Machine-learning estimates, not calculations

When Pm-3m PdCu3(111) on P6/mmm FeSn(10-10) is calculated with ML-r²SCAN+rVV10, the interface separation energy is 2.64 J/m^2.
When Fm-3m Co2FeAl(110) on Fm-3m Ni(110) is calculated with ML-r²SCAN+rVV10, the interface separation energy is 4.12 J/m^2.
When R-3m PdCoO2(0001) on P63/mmc La(0001) is calculated with ML-r²SCAN+rVV10, the interface separation energy is 5.36 J/m^2.
When a film of NbGe$_2$(10-10) on AgBr(100) is calculated with ML-r²SCAN+rVV10 (remark: this method failed a lab check: work of separation), the interface separation energy is 1.34 J/m^2.
When a film of LaZn(110) on OsSi(110) is calculated with ML-r²SCAN+rVV10 (remark: this method failed a lab check: work of separation), the interface separation energy is 3.27 J/m^2.
When a film of TaC(100) on LaMg$_2$(111) is calculated with ML-r²SCAN+rVV10, the interface separation energy is 2.09 J/m^2.
We ran ML-r²SCAN+rVV10 on the Ti(0001)/RuO$_2$(101) (rutile structure) interface (remark: this method has passed no lab check, and failed one on pairs that react) and found that its work of interfacial separation per unit area is 7.08 J/m^2.
We ran ML-r²SCAN+rVV10 on a film of CuAu(001) on LaSn$_3$(100) and found that its interface separation energy is 2.42 J/m^2.